Surrogate-model predictions

Compound, Functional, Remark, Result
P2_1/m TaSe3(10-1)/Fm-3m Cs2PtCl6(111), ML-predicted r2SCAN+rVV10, this method failed a lab check: work of separation, work per unit area to separate the interface into two free surfaces 0.21 J/m²
interface between Ag(111) and Na2O(110) (antifluorite structure), ML-predicted r2SCAN+rVV10, this method failed a lab check: a work of adhesion's change between two substrates, reversible work per unit area to separate the interface into two free surfaces 0.83 J/m²
P-3m1 Zr5Te6(10-11)/I-42d CuGaTe2(110), ML-predicted r2SCAN+rVV10, this method failed a lab check: work of separation, work per unit area to separate the interface into two free surfaces 0.71 J/m²
Pnma PdSi(111)/P-3m1 Pr2O3(0001), ML-predicted r2SCAN+rVV10, this method failed a lab check: work of separation, work per unit area to separate the interface into two free surfaces 1.37 J/m²
Pm-3m AuZn(100)/P2_1/c TaON(11-1), ML-predicted r2SCAN+rVV10, this method failed a lab check: work of separation, work per unit area to separate the interface into two free surfaces 1.52 J/m²
P63/mmc Pr(0001) on P63/mmc AlTi4N3(0001), ML-predicted r2SCAN+rVV10, -, work per unit area to separate the interface into two free surfaces 2.8 J/m²
I-43m Pd16S7(110)/I-42d AgGaTe2(110), ML-predicted r2SCAN+rVV10, this method failed a lab check: work of separation, work per unit area to separate the interface into two free surfaces 1.63 J/m²
Pm-3n Mo3Si(100)/P6_3/mmc Os(0001), ML-predicted r2SCAN+rVV10, -, work per unit area to separate the interface into two free surfaces 5.02 J/m²
P-6m2 ZrTe(10-10)/P6_3/mmc Hf(0001), ML-predicted r2SCAN+rVV10, -, work per unit area to separate the interface into two free surfaces 2.32 J/m²
Pm-3n W(100)/P-6m2 TaN(10-10), ML-predicted r2SCAN+rVV10, -, work per unit area to separate the interface into two free surfaces 3.71 J/m²
P2_13 PtAl(100)/P-31m CdAs2O6(10-10), ML-predicted r2SCAN+rVV10, this method failed a lab check: work of separation, work per unit area to separate the interface into two free surfaces 2.64 J/m²
P63/mmc Zr(10-11) on Fd-3m MgAl2O4(110), ML-predicted r2SCAN+rVV10, this method failed a lab check: work of separation, work per unit area to separate the interface into two free surfaces 2.16 J/m²
P6_3/mmc Nb2GaC(0001)/P4/mbm Mo3B2(100), ML-predicted r2SCAN+rVV10, -, work per unit area to separate the interface into two free surfaces 5.36 J/m²
I4/mcm TiSb2(110) on P-6m2 NbN(10-10), ML-predicted r2SCAN+rVV10, -, work per unit area to separate the interface into two free surfaces 2.02 J/m²
Pnma PtGe(101) on C2/m TaAs2(20-1), ML-predicted r2SCAN+rVV10, -, work per unit area to separate the interface into two free surfaces 1.96 J/m²
P4/nmm HfSiS(001)/P4/mbm Nb3Si2(100), ML-predicted r2SCAN+rVV10, -, work per unit area to separate the interface into two free surfaces 1.99 J/m²
Fm-3m Pt(110)/P-43m Cu3TaSe4(110), ML-predicted r2SCAN+rVV10, this method failed a lab check: work of separation, work per unit area to separate the interface into two free surfaces 2.11 J/m²
Pm-3m CsCl(100) on R-3m B6P(10-11), ML-predicted r2SCAN+rVV10, -, work per unit area to separate the interface into two free surfaces 1.14 J/m²
I4/mmm In(001)/Fm-3m Pt(110), ML-predicted r2SCAN+rVV10, -, work per unit area to separate the interface into two free surfaces 3.78 J/m²
interface between V(110) and In2O3(0001) (corundum structure), ML-predicted r2SCAN+rVV10, this method failed a lab check: a work of adhesion's change between two substrates, reversible work per unit area to separate the interface into two free surfaces 4.58 J/m²
Fm-3m PtIn2(111) on P63/mmc Mg(0001), ML-predicted r2SCAN+rVV10, -, work per unit area to separate the interface into two free surfaces 1.48 J/m²
P6/mmm YB2(11-20)/Pnma Ca3SiO(110), ML-predicted r2SCAN+rVV10, this method failed a lab check: work of separation, work per unit area to separate the interface into two free surfaces 1.48 J/m²
Pm-3m SrMg(100)/Pmmn CuTe(001), ML-predicted r2SCAN+rVV10, -, work per unit area to separate the interface into two free surfaces 1.62 J/m²
Pmc21 InGaN2(010) [wurtzite (10-10)] on Pnma Sr2Sn(100), ML-predicted r2SCAN+rVV10, -, work per unit area to separate the interface into two free surfaces 1.84 J/m²
Pd(001) on Mo5Si3(101) (W5Si3 structure), ML-predicted r2SCAN+rVV10, "this method has passed no lab check, and failed one on pairs that react", reversible work per unit area to separate the interface into two free surfaces 4.3 J/m²
P4_2/n Nb3Si(100)/Pna2_1 ZnGeN2(010), ML-predicted r2SCAN+rVV10, this method failed a lab check: work of separation, work per unit area to separate the interface into two free surfaces 3.14 J/m²
Pm-3m NbO(100)/Cmcm Sr3Sn2O7(100), ML-predicted r2SCAN+rVV10, this method failed a lab check: work of separation, work per unit area to separate the interface into two free surfaces 2.28 J/m²
Im-3m Na(110)/I4/mmm WSi2(110), ML-predicted r2SCAN+rVV10, -, work per unit area to separate the interface into two free surfaces 1.45 J/m²
Im-3m Na(110)/Fm-3m PbSe(100), ML-predicted r2SCAN+rVV10, this method failed a lab check: work of separation, work per unit area to separate the interface into two free surfaces 0.63 J/m²
I-42d AgAlS2(101)/C2/c MgGeO3(110), ML-predicted r2SCAN+rVV10, -, work per unit area to separate the interface into two free surfaces 0.99 J/m²
R-3m As(0001)/Cmcm Zr3AlN(021), ML-predicted r2SCAN+rVV10, -, work per unit area to separate the interface into two free surfaces 2 J/m²
P2_1/c MoO2(100)/P6_3/mmc YCuO2(10-10), ML-predicted r2SCAN+rVV10, this method failed a lab check: work of separation, work per unit area to separate the interface into two free surfaces 1.18 J/m²